Estimates, from a fitted model

For each compound: ML-estimated compression modulus [GPa]; ML-estimated enthalpy of formation [eV/atom]
Co$_{0.51}$Zn$_{0.49}$O: 173 -1.53
AlMnCo: 130 -0.36
Al1 Gd4 S8: 74 -2.14
H2 Ni1 O5 Se1: 54 -1.04
Ba1 V4: 63 0.20
Cu2Mo3N: 269 -0.12
Fe$_{0.38}$Mg$_{1.62}$SiS$_{4}$: 61 -1.26
N1 Ni2 W3: 372 -0.18
Pd4 Zn1 (Pnnm, No. 58): 172 -0.30
Co1 Eu1 O2: 105 -2.30
Pr4InSbO10: 139 -3.06
F9 Fe2 Rb3: 32.4 -2.84
Be4 Ge2 H2 O9: 78 -2.35
Cs1 La1 O2 (P6$_{3}$/mmc, No. 194): 67 -2.87
Mn1 Ni2 S4: 80 -0.58
Pd2W3N: 346 -0.17
Al0.3Ga0.7PO4: 38.8 -2.63
FeCdO2: 140 -1.40
Ni$_{2}$Mo$_{3}$O$_{0.16}$N$_{0.84}$ (P4$_{1}$32, No. 213): 332 -0.28
Mn$_{0.8}$Fe$_{0.2}$HO$_{2}$ (P2$_{1}$/c, No. 14): 100 -1.63
Al$_{2.01}$SiO$_{4.43}$F$_{1.7}$H$_{0.3}$: 158 -3.42
Cr1 F6 Fe1: 24.1 -2.77
Ba1 Ge2 Na1 O6 (C2/c, No. 15): 64 -2.35
C4 Co1 Fe2 N4: 59 0.20